Surrogate-model predictions

Within ML-estimated HSE06, B_C-Mg_C in 4H-SiC [P63mc] is found to have a binding energy (positive if they attract) (between neutral defects) of 1.52 eV.
Within ML-estimated HSE06, Cu_i-Ni_i in monoclinic HfO2 [P21/c] is found to have a binding energy (positive if they attract) (Cu_i(+1) + Ni_i(0) → Cu_i–Ni_i(+1)) of 0.43 eV.